We used a machine-learned model to estimate what the named method would give for every value below; these are not calculations or measurements. Some random noise has been added.

Question: For the nearest-neighbour pair of vanadium at an interstitial site and a single Pd atom replacing Mg in rock-salt MgO, what is the defect-pair binding energy (all species neutral, positive for attraction) in ML-HSE06? Answer: 4.7 eV.
Within ML-HSE06, the binding energy (neutral pair relative to its separate neutral parts, positive if bound) for a pair of adjacent defects in monolayer MoTe2 comprising an adsorbed Cl atom and Ca on the Te sublattice comes to 2.6 eV.
Our ML-HSE06 estimate of the defect-pair binding energy (all species neutral, positive for attraction) for a single Sn vacancy immediately neighbouring a single Pt atom replacing Sn in litharge-type SnO is 0.1 eV.
According to ML-HSE06, the binding energy for a complex of an interstitial F atom and Sc at a site normally held by Si at nearest-neighbour separation in SiO2 (P3221) (remark: all defects neutral) equals 1.2 eV.
System: the product of an extra Ru atom on the monolayer falling into the V_W defect in monolayer WS2; functional: ML-HSE06; pair stabilization energy (energy saved by combining two neutral defects into a neutral complex): about 5.3 eV.
The ML-HSE06 functional places the pair binding energy (neutral charge states, negative if unbound) for wurtzite GaN with F at a site normally held by N sitting right next to one Au atom in an interstitial position at about 3.04 eV.
Going by ML-HSE06, the neutral-pair binding energy for the 1NN complex of Co at an interstitial site with substitutional Na on the Ga site in GaAs should be about 1.8 eV.
In the ML-HSE06 description of the first-neighbour pair formed by Sb occupying one O site and an interstitial B atom in rutile TiO2 (remark: all defects neutral), the pairwise binding energy is -0.66 eV.
For a system consisting of Ru at a site normally held by Hf with an extra Ru atom between lattice sites as its nearest neighbour in polar orthorhombic HfO2, the ML-HSE06 binding energy (drop in energy from two distant neutral defects to one neutral pair) is 5.7 eV.
The ML-HSE06 pair binding energy for the nearest-neighbour configuration of Zn substituting for In and an interstitial Mn atom in zinc-blende InP (remark: all defects neutral) is 1.66 eV.
For one Cu atom in place of a host N atom and one Au atom in place of a host N atom in adjacent positions in the Si2N2O (Cmc21) lattice, we find the ML-HSE06 binding energy (separated minus paired, all defects neutral) to be 1.4 eV.
